Y₂ZnAs₂Se (space group I4/mmm, tetragonal) by ML-r2SCAN+rVV10 => predicted bandgap 0.0 eV
Mg₄Ge₃HfO₁₂ (space group I4mm, tetragonal), Mgᵢ migration, ion charge: 2, path: the easiest by ML-r2SCAN on a learned potential's paths => diffusion barrier 0.9 eV
Ag₅ZnRh₆ (space group C2/m, monoclinic) by ML-r²SCAN => predicted bandgap 0.0 eV
LaGaO₃(120) (orthorhombic perovskite type) with a CuPd(110) overlayer by ML-r2SCAN+rVV10 (remark: this method failed a lab check) => reversible work per unit area to separate the interface into two free surfaces 1.4 J m⁻²